Q: What does ML-r²SCAN shifted to the HSE06 gap give for MgB12Fe2 (Imma)?
A: The Abbe number V<sub>d</sub> is 9.6.

Task: estimate the ML-r²SCAN+rVV10 with HSE06 band edges result for the Cmcm LaRh(001)/C2/m HgCdO<sub>2</sub>(11-1) contact (remark: this method failed a lab check).
Answer: Φ<sub>Bp</sub> 2.05 eV